# A fitted model's guesses for real and hypothetical materials (not first-principles results)

Within ML-r2SCAN+U, the (10-14) surface of GaRu(BO3)2 (R-3) (from the bulk band edges) is found to have an E_vac − E_VBM of 6.29 eV.

Within ML-r2SCAN on a learned potential's paths, Mg migration by the vacancy mechanism in Os4Mg13 (C2/m) (path: the easiest) is found to have an E_m of 0.46 eV.

Within ML-r2SCAN+rVV10 with HSE06 band edges, rhombohedral LaAlO₃(011̄2) on cubic GeTe(111) is found to have a valence band offset of LaAlO₃ with respect to GeTe of -3.04 eV.

The (0001) surface of Ba₂Ge (P3̄m1) was studied in ML-RPBE, where its RPBE ΔE_ads(*S) equals -2.28 eV.

melt-quenched amorphous Sn-Al-Zn-Hf-O (cation ratio Sn:Al:Zn:Hf = 76:9:8:7) was studied in ML-r2SCAN+rVV10 (remark: a learned potential made the glass), where its dens. equals 6.53 g/cm^3.

Within ML-r2SCAN with HSE06's shift, amorphous Si33Sr33B27Mg7 oxynitride with 42% N (remark: a learned potential made the glass; this method failed a lab check) is found to have a predicted Tauc bandgap E_g of 4.61 eV.

Within ML-r2SCAN+rVV10, melt-quenched amorphous Te-Ge-As-Sb (25 at.% Ge, 25 at.% As and 20 at.% Sb, balance Te) (remark: a learned potential made the glass) is found to have a dens. of 5.52 g/cm^3.

Nb₂MoSb₃Te₄ (I222) was studied in ML-r2SCAN meta-GGA, where its ε_inf equals 20.5.